Machine-learning estimates, not calculations

surrogate r2SCAN+rVV10 run on Rh(111) on Ti-ended Ti5Si3(10−11) (Mn5Si3 structure) (remark: this method has passed no lab check, and failed one on pairs that react) finished: interfacial work of separation = 5.24 J m-2
surrogate r2SCAN+rVV10 run on orthorhombic Pd3S(111)/trigonal MgI2(0001) junction (remark: this method failed a lab check: work of separation) finished: interfacial work of separation = 0.49 J m-2